Machine-learning estimates for materials that may not exist (not calculations):

SiO2/HfO2 (amorphous, oxide dipole layer with Ba/Tl = 75/25) / ML-r²SCAN (remark: a learned potential made the glass; this method failed a lab check; the HfO2 is largely crystalline) / ΔVt: -1.325 V